Values estimated by a neural network (not simulated directly)

When R-3m Bi(0001) on Fd-3m SrPd2(111) is calculated with ML-r²SCAN+rVV10 (remark: this method failed a lab check), the separation work is 1.5 J/m2. When Ba₂SrZr₂SnPd₃O₁₂ (Fmmm) is calculated with ML-DFT (r2SCAN) (remark: without LO-TO splitting), the maximum zone-center phonon frequency (no LO-TO splitting) is 753 cm-1. We ran ML-r²SCAN+rVV10 with HSE06 band edges on monoclinic Ga₂O₃(100) with a rhombohedral Th₃N₄(011̄5) overlayer and found that its valence band step from Ga₂O₃ to Th₃N₄ is 3.2 eV. We ran ML-hybrid DFT (HSE06) on the (010) surface plane of gallium orthoniobate (C2/m) (from the bulk band edges) and found that its IP is 8.3 eV. When glassy Si₀.₉C₀.₁ (ρ = 2.324 g/cm³) is calculated with ML-r²SCAN+rVV10 (remark: a learned potential made the glass), the energy of formation ΔE_f is 0.3 eV/atom. We ran ML-r²SCAN+rVV10 with HSE06 band edges on Zn(0001)/single-layer Sb₂Te₃ (remark: this method failed a lab check) and found that its n-SBH is -0.2 eV. We ran ML-r²SCAN+rVV10 on monolayer MoSSe (Se side down) on Ni(100) and found that its unrelaxed W_sep is 1.5 J/m2. When monolayer MoSe2 on PdBi2 is calculated with ML-r²SCAN+rVV10, the unrelaxed W_sep is 0.4 J/m2. When RhCuIn (Cmcm) is calculated with ML-DFT (r2SCAN), the free-carrier plasma frequency is 5.2 eV. When melt-quenched amorphous Co₇₄Nb₁₀B₉Hf₇ is calculated with ML-DFT (r2SCAN) (remark: a learned potential made the glass; the modulus is about 15% above a fully relaxed glass's), the Young modulus is 157 GPa. We ran ML-DFT (r2SCAN) on CaPt5 (P6/mmm) and found that its average linear thermal expansion coefficient at room temperature is 10 10⁻⁶/K. When glassy SiO₂-ZrO₂ (42 mol% ZrO₂, balance SiO₂) is calculated with ML-r²SCAN with HSE06's shift (remark: a learned potential made the glass; this method failed a lab check), the estimated Tauc bandgap E_g is 5.7 eV.